Estimates, from a fitted model

# ML-estimated Debye characteristic temperature [kelvins]; ML-estimated formation energy [eV/at.]; ML-estimated melting point T_m [kelvins]
LaRhGe, 230 -0.95 1636
TaFe1.23O2.4S0.6, 350 -2.02 1721
CuZn2, 370 -0.11 900
NiS3F, 310 -0.69 777
YTeCu4, 260 -0.41 1363
LaFe3, 250 0.00 1385
EuB2Ru3, 360 -0.39 2130
V0.54P0.46, 580 -0.84 1937
PdAlCo2, 390 -0.37 1536
SrYNiO4, 430 -2.73 1830
Ta0.99Hf0.01, 250 -0.04 3225
DyLuPd, 170 -0.71 1416
BaAg2SnSe2O2, 190 -1.25 1208
LuSn2, 230 -0.57 1346
LuVSi, 320 -0.65 2086
LaPtP, 260 -1.45 1944
Ta0.85Hf0.15C0.94, 580 -0.80 3864
V0.59Nb0.41, 310 -0.06 2080
K0.99Rb0.01B5.67, 850 -0.15 2056
BaSm3Au, 130 -0.38 1108
Pt5Ge, 220 -0.19 1439
NbHg2Si, 220 -0.11 1154
B8Rh3Ti7, 710 -0.94 2416
AlSbPt2, 230 -0.71 1504